Estimated by a model fitted to DFT

Pnma SrNbO3 (101) on top of Fm-3m CaSe (100)
functional: surrogate r2SCAN+rVV10
remark: this method failed a lab check: work of separation
work of separation per unit area: 1.47 J m⁻²

I4/m Ba2CaWO6 (112) on top of Imma NiFe2O4 (100) [spinel (110)]
functional: surrogate r2SCAN+rVV10
work of separation per unit area: 2.75 J m⁻²

Al (001) on top of B-terminated W2B (001)
functional: surrogate r2SCAN+rVV10
remark: this method has passed no lab check, and failed one on pairs that react
interface separation energy: 3.15 J m⁻²

Cmcm YGe (010) on top of Pbca ZnSb (001)
functional: surrogate r2SCAN+rVV10
remark: this method failed a lab check: work of separation
work of separation per unit area: 1.19 J m⁻²

I4/mmm Pt2Si(112) on Pmmn Cu3Ge(100)
functional: surrogate r2SCAN+rVV10
work of separation per unit area: 2.57 J m⁻²

Ia-3 Dy2O3 (110) on top of P2/c ScTaO4 (110)
functional: surrogate r2SCAN+rVV10
work of separation per unit area: 2.74 J m⁻²

Cmcm SrSn (010) on top of Cmcm TiSi2 (001)
functional: surrogate r2SCAN+rVV10
work of separation per unit area: 1.01 J m⁻²

Fm-3m NaI (110) on top of F-43m ZnTe (110)
functional: surrogate r2SCAN+rVV10
work of separation per unit area: 0.5 J m⁻²

Pm-3m FeNi3 (100) on top of Fd-3m YIr2 (110)
functional: surrogate r2SCAN+rVV10
work of separation per unit area: 4 J m⁻²

Aem2 Ta3S2 (010) on top of P3_121 GeO2 (10-10)
functional: surrogate r2SCAN+rVV10
remark: this method failed a lab check: work of separation
work of separation per unit area: 0.83 J m⁻²

Fd-3m YPt2 (110) on top of Fd-3m LuIr2 (100)
functional: surrogate r2SCAN+rVV10
work of separation per unit area: 3.46 J m⁻²

P63/mmc MoSe2(0001) on Fd-3m ZnAl2O4(100)
functional: surrogate r2SCAN+rVV10
work of separation per unit area: 0.4 J m⁻²